Approximate values: calculated results with some random noise added.

For F migration by the vacancy mechanism in GeO2 (P42/mnm, rutile, on O's site, paired with a vacancy of O, charge +3) (remark: The guest and the vacancy have formal charges of one sign, so they may repel, and be kept together only by the definition), the upper bound on the migration barrier (in all three dimensions) at the approximate r2SCAN meta-GGA level of theory is about 1.61 eV.
In approximate PBE0, the transition level above valence band (-1/-2) associated with the W_Hf–Mg_Hf complex in monoclinic hafnium oxide (#14) is 4.10 eV.
We consider the Mo_In–Mg_In complex in bixbyite indium oxide (remark: at or just beyond a band edge in HSE06), for which the approximate PBE0 transition level below conduction band (+1/0) is about 0.00 eV.
Method: approximate HSE06 + spin-orbit coupling; property: electron barrier from the first layer into the second; structure: the In0.625Ga0.375As0.5P0.5/AlAs0.125P0.875 interface, strained to GaAs (001); value: about -0.15 eV.
Approximate r2SCAN meta-GGA predicts the migration barrier (in all three dimensions) for diffusion of interstitial Cr in boron arsenide (#216, zinc-blende, neutral) (remark: At the highest saddle the closed shell isn't the lowest electronic state; If the spin changes on the way, to 4 unpaired electrons, the barrier in r2SCAN could be as low as 1.86 eV; If the spin changes on the way, to 4 unpaired electrons, the barrier in HSE06 could be as low as 1.51 eV; If the spin changes on the way, to 2 unpaired electrons, the barrier in r2SCAN in the smaller cell could be as low as 2.58 eV) to be 3.49 eV.
Checked the approximate r2SCAN meta-GGA upper bound on the migration barrier (within the (2 0 -1) plane) for diffusion of interstitial Mg in alumina (#12, θ-phase, +2 charge state) and got 0.58 eV.
For the shift of the electron barrier of As replacing Si in atomic plane 1 of the interface between amorphous Ti0.50Si0.50 and Si (site 6, coordinated to 4 Ti and 3 Si, wide sample 4), approximate HSE06 + spin-orbit coupling yields about 0.3 eV.
For a Cu2As/4H-SiC(000-1) Schottky junction (remark: this method failed its lab check), the approximate r²SCAN with HSE06 band edges electron barrier is 1.1 eV.
According to approximate HSE06 hybrid DFT, the transition level below conduction band (0/-1) for S on O's site next to Ta on Hf's site in monoclinic HfO2 (P21/c) (remark: a level of S_O–Ta_Hf may be missing) equals about 1.01 eV.
Approximate HSE06 hybrid DFT | Al on Zr's site next to Y on Zr's site in HfZrO4 (Pc, an ordered alloy) | binding energy (positive if they attract) (Al_Zr(-1) + Y_Zr(-1) → Al_Zr–Y_Zr(-2)) | about -0.1 eV
In approximate r2SCAN meta-GGA, the activation energy of diffusion associated with Ti-vacancy-assisted migration of Ti-site Co in titanium (#194, hcp) (remark: The search reached its limit of time before it had tried every likely hop, so a lower path is likelier than usual) is 3.01 eV.
Modelling the Hf_In–Hf_In complex in IGZO (#10, compositionally ordered alloy) with approximate HSE06 hybrid DFT, one finds that the binding energy (positive if they attract) (between neutral defects) is about -0.30 eV.
Evaluating the binding energy (positive if they attract) (Ga_Al(0) + Zr_Al(+1) → Ga_Al–Zr_Al(+1)) for the Zr_Al–Ga_Al complex in aluminum nitride with approximate PBE0 gives -0.3 eV.
The approximate r²SCAN+rVV10 with HSE06 band edges result for the electron barrier of monolayer GaSe on NbSe2 (remark: this method failed a lab check: a barrier's change between two contacts, against spectra) is about 2.4 eV.
Going by approximate HSE06 hybrid DFT, the binding energy (positive if they attract) (between neutral defects) for Zn on Sn's site next to interstitial H in rutile SnO2 (P42/mnm) should be about 2.84 eV.
